Values estimated by a neural network for materials that may not exist (not simulated directly).

La3In/6H-SiC(000-1) | ML-r2SCAN with HSE06 band edges (remark: this method failed a lab check) | Ec − EF at the interface 1.88 eV
amorphous TiSiOx (Ti:Si = 79:21) | ML-r2SCAN+rVV10 (remark: a learned potential made the glass) | material density 3.49 g/cm³